Crystal  Symmetry  Functional  Estimated energy gap [eV]
orthorhombic Mn6SiV5  Cmmm, #65  ML-r2SCAN  0.0
Mg4ScZn2Pd5  P3m1  ML-r2SCAN  0.0
tetragonal As4Si2SrZn  I-42m, #121  ML-r2SCAN  0.0
monoclinic RbRuS2  C2/m, #12  ML-r²SCAN+rVV10  0.1
Mn2Al2Ge3  P2/c  ML-r2SCAN  0.0
triclinic CaLa17O36Sc6  P1, #1  ML-r2SCAN  0.0
tetragonal Ga2Se4Zn  P-42m, #111  ML-r²SCANh  2.3
monoclinic Ni17O24  P2/m, #10  ML-r²SCAN+U  0.5
monoclinic Cu3Sr4Zn  P2_1/c, #14  ML-r2SCAN  0.0
orthorhombic GaLa4Pd3  Pmm2, #25  ML-r2SCAN  0.0
Gd4In4Sn5Pd12  C2/m  ML-r2SCAN  0.0
LaY6Ge  Pm  ML-r2SCAN  0.0